ML estimates for possibly hypothetical materials

ML-r2SCAN run on a-ZrO2–crystalline Ir3W interface (remark: a learned potential made the glass; this method failed a lab check) finished: eWF = 4.66 eV
ML-HSE06 run on Nd3NbO7 (P-1), (102) face, from the bulk band edges (remark: 4f levels left out) finished: ionisation energy = 6.95 eV
ML-DD-r2SCANH with spin-orbit coupling run on Ba8Hf2Zr3Ti3O24 (C2/c) finished: predicted energy band gap = 4.61 eV
ML-r2SCAN+rVV10 run on R-3m PdCoO2(0001) on Cmcm Ta3N5(001) (remark: this method failed a lab check) finished: ideal work of separation = 3.37 J/m^2
ML-r2SCAN+rVV10 with HSE06 band edges run on film of hexagonal C(0001) on Li3As(0001) (remark: this method failed a lab check) finished: electron barrier height = 1.01 eV
ML-r2SCAN run on Gd3DyInGa3 (Pmm2) finished: E_form = -0.65 eV/atom
ML-r2SCAN with HSE06 band edges run on AgSbS2 (silver antimony sulfide) (C2/c), nickel-for-silver substitution (remark: further charges may be stable) finished: charge-state transition level (+/0) referenced to the VBM = 0.82 eV
ML-r2SCAN+rVV10 run on C2/c Cu6Sn5(001) on R3m BSe(0001), fit 2 (remark: this method failed a lab check) finished: ideal work of separation = 0.38 J/m^2
ML-r2SCAN+rVV10 with HSE06 band edges run on monolayer ZrNCl on Hf(0001) (remark: this method failed a lab check) finished: electron barrier height = -0.25 eV
ML-r2SCAN with HSE06 band edges run on ZrPt3 on c-BN(110) (remark: this method failed a lab check) finished: electron barrier height = 2.96 eV
ML-r2SCAN with HSE06 band edges run on BaZnF4 (I41/a), Zn on Ba's site (remark: further charges may be stable) finished: charge-state transition level (+/0) referenced to the VBM = 1.75 eV
ML-HSE06 run on hexagonal yttrium indium oxide (P63cm), (11-20) face, from the bulk band edges finished: ionisation energy = 6.68 eV